O vacancy (V_O) diffusion in ordered Hf₀.₅Zr₀.₅O₂ [No. 2] (ion charge: -2, path: the easiest) was studied in ML-HSE06 on a learned potential's paths, where its migration barrier equals 0.79 eV.
Within ML-HSE06 on a learned potential's paths, Mg vacancy (V_Mg) diffusion in Mg₂SiO₄ [No. 62] (ion charge: 2, path: the easiest) is found to have a migration barrier of 0.79 eV.